# Predictions of a model fitted to DFT for real and hypothetical materials

Ba4Pa2P3N3 (Pm) / ML-r2SCAN meta-GGA (remark: without LO-TO splitting) / highest-frequency Γ mode without LO–TO splitting: 589 cm-1
NaMgAs(001)/Ga$_{2}$Se$_{3}$(010) / ML-r2SCAN+rVV10 (remark: this method failed a lab check) / separation work: 0.51 J/m²
Nd$_{3}$Pt$_{7}$B$_{2}$ (#194), (0001) surface / ML-RPBE / C adsorption energy (RPBE): 2.82 eV
ZrTaBi2 (P4/mmm), Bi migration by the vacancy mechanism, path: the easiest / ML-r2SCAN on a learned potential's paths / activation barrier for hopping: 0.86 eV